Surrogate-model predictions for materials that may not exist (not first-principles results).

Compound; Space group; Case; Method; Remark; Result
P212121 GeF2(011) on F-43m CuBr(110); -; -; ML-r²SCAN+rVV10 with HSE06 band edges; -; hole barrier from the film into the substrate -1.94 eV
β-Al1.25In0.5Ga0.25O3–β-Al1.25In0.25Ga0.5O3 heterointerface, pseudomorphic on β-Al1.5Ga0.5O3(−201); -; -; an ML model of a dielectric-dependent hybrid + SOC; this method failed a lab check; electron barrier from the first layer into the second layer 0.24 eV
Mo2Co2Sr5O14; P1; -; ML-HSE06; -; predicted band gap 2.32 eV
Zr-terminated calcium zirconate (010)–gold(001) interface; -; -; ML-r²SCAN+rVV10 with HSE06 band edges; -; electron Schottky barrier 2.83 eV
RuO2 on AlN(0001); -; -; ML-r2SCAN; -; interfacial energy per unit area (γ_int) -3.66 J/m^2
PbSnGa10Am6O28; P2_1; -; ML-r2SCAN; -; effective hole mass 26.4 m0
Cd0.625Mg0.375S0.4375Se0.5625–indium phosphide heterointerface, pseudomorphic on InP(001); -; -; ML-HSE06 + SOC; this method failed a lab check; hole barrier from the first layer into the second layer -0.85 eV
VTa2Se4; C2/m; -; ML-r2SCAN; -; predicted band gap 0.00 eV
Ti22.9Nb7.8Bi1.6O67.7 glass; -; -; ML-r2SCAN; a learned potential made the glass; static relative permittivity 30.8
Sr3Ba3Te3S2O; P6_3mc; absolute temperature 300 K; ML-r²SCAN+rVV10; -; κL (isotopically pure) 1.69 W/(m K)
PZT 50/50 (110) [perovskite (100)]/Li2AgSb(100) junction; -; -; ML-r²SCAN+rVV10 with HSE06 band edges; -; hole barrier from the film into the substrate -3.72 eV
GaNaK2P2; Ibam; temperature: 300; ML-r²SCAN+rVV10; -; isotopically pure average lattice thermal conductivity at room temperature (r2SCAN, BTE) 2.63 W/(m K)
Sr3GeO; Imma; at 300 K; ML-r2SCAN; -; κL (isotopically pure) 2.06 W/(m K)
GaScCO(10-10); P6_3mc; -; ML-r²SCAN+rVV10; -; ionization potential (IP) 4.36 eV
CdC5ONH5Cl2; C2/c; -; ML-r²SCAN and r²SCAN+rVV10; -; εs 5.18
Pt2Lu4Na3RbO12; R3; -; ML-r2SCAN; -; ΔHf -2.40 eV/atom
TiHfMg2N4; Cc; -; ML-r2SCAN; -; effective hole mass 0.70 m0
WTiRa2O6; P-1; -; ML-r²SCAN+U; -; bulk modulus K 163 GPa
Ti6CuBi2; P-62m; Bi and Cu on each other's sites, charge: 0; ML-r2SCAN; -; site-exchange energy for two neighboring atoms 1.57 eV
NaZn(CO3)(OH); Pmn2_1; H monovacancy (V_H); ML-r²SCAN with HSE06 band edges; further charges may be stable; (0/−) CTL above the VBM 2.08 eV
Ra4CuAsS3; P-3m1; (0001) surface, from the bulk band edges; ML-HSE06; -; ionization potential (IP) 3.06 eV
AgSiTe2; P2_1; neutral Si monovacancy (V_Si), Si-rich conditions; ML-r²SCAN+rVV10; -; energy of formation 0.88 eV
La in Rh at 650 K; -; -; ML-r2SCAN; -; segregation free energy at grain boundaries (ΔF_seg) -1.80 eV
Cu3Co2Sc4; C2/m; -; ML-r2SCAN; -; ΔHf -0.17 eV/atom
glassy cobalt-tungsten-zirconium (66 at.% Co, 17 at.% W and 17 at.% Zr); -; -; ML-r2SCAN; "a learned potential made the glass; the modulus is about 15% above a fully relaxed glass's"; E 148 GPa
NaZr2N3; Cmcm; neutral N vacancy, N-rich; ML-r2SCAN; -; energy of formation 2.80 eV
AgMg(110) on ZrO2(001) (tetragonal zirconia structure); -; -; ML-r²SCAN+rVV10; this method failed a lab check; ideal work of separation (W_sep) 1.14 J/m^2
silicon-arsenic-antimony-tellurium glass (6 at.% Si, 18 at.% As, 23 at.% Sb and 53 at.% Te); -; -; ML-r²SCAN+D3; a learned potential made the glass; predicted bandgap without tail states 1.03 eV
C8H5LiO4; P2_1/c; -; ML-HSE06; -; predicted band gap 3.59 eV
PdBi2–single-layer MoSSe (Se side down) interface; -; -; ML-r²SCAN+rVV10 with HSE06 band edges; this method failed a lab check; electron Schottky barrier 0.51 eV
Fe2MgCs2SiO7; P-4; -; ML-HSE06; -; predicted band gap 4.38 eV
C19H17NS2; P2_1/c; -; ML-HSE06; -; predicted band gap 3.35 eV